Estimated by a model fitted to DFT

With surrogate r2SCAN+rVV10, we obtain for I4/mcm CuAl2(110) on Pm-3m AuZn(110) a work of interfacial separation of 2.32 J m-2. Calculations on diniobium carbide (100) (Pnma) on a nickel diantimonide (101) (Pnnm) substrate with surrogate r2SCAN+rVV10 yield a work of interfacial separation of 2.48 J m-2. Calculations on ruthenium(10-10) (P63/mmc) on a Sr3Ti2O7(001) (I4/mmm) substrate with surrogate r2SCAN+rVV10 (remark: this method failed a lab check: work of separation) yield a work of interfacial separation of 1.38 J m-2. Calculations on hafnium ditelluride (0001) (P-3m1) on a Ba2OTe(001) (P4/nmm) substrate with surrogate r2SCAN+rVV10 (remark: this method failed a lab check: work of separation) yield a work of interfacial separation of 0.39 J m-2. With surrogate r2SCAN+rVV10, we obtain for NdSF(001) (P4/nmm) on a mercuric fluoride (111) (Fm-3m) substrate a work of interfacial separation of 1.4 J m-2. Calculations on MnIr(101) (P4/mmm) on a chromium tetraboride (001) (Pnnm) substrate with surrogate r2SCAN+rVV10 yield a work of interfacial separation of 4.51 J m-2. Calculations on Pm-3m HoTl(110) on P63mc ZnO(11-20) with surrogate r2SCAN+rVV10 (remark: this method failed a lab check: work of separation) yield a work of interfacial separation of 2.23 J m-2. Calculations on gold(111) (Fm-3m) on a Ba4Ta2O9(0001) (P63/m) substrate with surrogate r2SCAN+rVV10 (remark: this method failed a lab check: work of separation) yield a work of interfacial separation of 0.51 J m-2. With surrogate r2SCAN+rVV10, we obtain for C2/m Nb2Se(100) on Immm Nb3B4(001) a work of interfacial separation of 3.25 J m-2. Calculations on Ba3SnO(100) (Pm-3m) on a hafnium diboride (0001) (P6/mmm) substrate with surrogate r2SCAN+rVV10 yield a work of interfacial separation of 2.46 J m-2. With surrogate r2SCAN+rVV10, we obtain for P-6m2 TaN(10-11) on Fm-3m PbS(100) (remark: this method failed a lab check: work of separation) a work of interfacial separation of 2.81 J m-2. Calculations on titanium(0001) bonded to Mg-terminated magnesium diboride (0001) with surrogate r2SCAN+rVV10 (remark: this method has passed no lab check, and failed one on pairs that react) yield a work of separation (WoS) of 2.72 J m-2. Calculations on palladium diantimonide (110) (Pa-3) on a HfRu(110) (Pm-3m) substrate with surrogate r2SCAN+rVV10 yield a work of interfacial separation of 2.97 J m-2. With surrogate r2SCAN+rVV10, we obtain for indium bismuthide (102) (P4/nmm) on a titanium monosilicide (110) (Pnma) substrate a work of interfacial separation of 1.29 J m-2. With surrogate r2SCAN+rVV10, we obtain for cobalt(0001) bonded to Mg-terminated magnesium diboride (0001) (remark: this method has passed no lab check, and failed one on pairs that react) a work of separation (WoS) of 3.17 J m-2. With surrogate r2SCAN+rVV10, we obtain for copper disulfide (100) (Pa-3) on a Pd13Te3(100) (Fd-3m) substrate a work of interfacial separation of 1.61 J m-2. With surrogate r2SCAN+rVV10, we obtain for strontium chloride (111) (Fm-3m) on a KLaTe2(0001) (R-3m) substrate a work of interfacial separation of 0.21 J m-2. Calculations on Cmcm SrSn(111) on P63/mmc ZrNi3(10-10) with surrogate r2SCAN+rVV10 yield a work of interfacial separation of 2.39 J m-2. Calculations on P63/mmc LiO(10-12) on I4/mmm Sr4P2O(001) with surrogate r2SCAN+rVV10 yield a work of interfacial separation of 1.34 J m-2. With surrogate r2SCAN+rVV10, we obtain for ZrRu(110) (Pm-3m) on a tantalum triselenide (001) (P21/m) substrate a work of interfacial separation of 2.33 J m-2. Calculations on Pm-3n Nb3Ge(110) on Im-3m Ra(110) with surrogate r2SCAN+rVV10 yield a work of interfacial separation of 1.79 J m-2. With surrogate r2SCAN+rVV10, we obtain for titanium disilicide (010) (Fddd) on a LiTl(111) (Pm-3m) substrate a work of interfacial separation of 1.89 J m-2. With surrogate r2SCAN+rVV10, we obtain for tin dioxide (100) (P42/mnm) on a Lu2WO6(001) (P2/c) substrate a work of interfacial separation of 1.33 J m-2. Calculations on Sr2Nb5O9(001) (P4/mmm) on a CoGa(110) (Pm-3m) substrate with surrogate r2SCAN+rVV10 yield a work of interfacial separation of 1.69 J m-2.